These calculated values have been blurred a little, so none is exact.

The approximate HSE06 hybrid DFT value of the highest transition state energy for dopant hopping for vacancy-mediated N diffusion on the O sublattice in α-quartz GeO2 (P3121, q = -1) (remark: At the highest saddle the closed shell isn't the lowest electronic state) is about 3.26 eV.
For vacancy-mediated Pd diffusion on the Rh sublattice in Rh, we find the approximate r2SCAN meta-GGA highest transition state energy for dopant hopping to be 1.25 eV.
For reference, the approximate HSE06 hybrid DFT highest transition state energy for dopant hopping for vacancy-mediated In diffusion on the Mg sublattice in MgO (q = -1) is about 2.62 eV.
At the approximate HSE06 hybrid DFT level, the highest transition state energy for dopant hopping for Te migration by the vacancy mechanism in SiC (P63mc, 4H, on Si's site, paired with a vacancy of Si, charge +1, unpaired electrons: 1) is 5.0 eV.
For reference, the approximate HSE06 hybrid DFT highest transition state energy for dopant hopping for As migration by the vacancy mechanism in BN (F-43m, zinc-blende, on N's site, paired with a vacancy of N, charge +1) is about 4.49 eV.
The short answer is that the approximate r2SCAN meta-GGA highest transition state energy for dopant hopping for vacancy-mediated O diffusion on the Si sublattice in 4H-SiC (P63mc, q = 0, unpaired electrons: 2) (remark: In r2SCAN the search met a form with two or more host atoms on other elements' sites, 5.6 eV under the path's top; The r2SCAN search in 96 sites also met a path whose top is at only about 6.6 eV; If the spin changes on the way, to 0 unpaired electrons, the barrier in r2SCAN could be as low as 5.44 eV; If the spin changes on the way, to 0 unpaired electrons, the barrier in HSE06 could be as low as 5.82 eV, or lower if opposite spins part; In r2SCAN, in the smaller cell, this record's own spin lies at only 6.23 eV at the highest saddle of the path with 0 unpaired electrons) is 7.36 eV.
Evaluating the highest transition state energy for dopant hopping for vacancy-mediated N diffusion on the O sublattice in rutile TiO2 (P42/mnm, q = +1) (remark: The test that the top is a first-order saddle didn't settle) with approximate HSE06 hybrid DFT gives 1.5 eV.
With approximate r2SCAN meta-GGA, the highest transition state energy for dopant hopping for vanadium migration by the vacancy mechanism in TiN (Fm-3m, rock-salt, on Ti's site, paired with a vacancy of Ti) is about 2.92 eV.
